{"compound": "copper indium gallium sulfide (Cu2InGaS4)", "space_group": "I-4", "system": "N substitutional on S", "method": "ML-HSE", "remark": "further charges may be stable", "charge-state transition level (0/-1) referenced to the VBM [eV]": 0.5}
{"compound": "bismuth germanide (Bi3Ge)", "space_group": "P-4m2", "system": "Bi diffusing interstitially, path: the easiest", "method": "ML-r2SCAN on a learned potential's paths", "migration barrier [eV]": 0.2}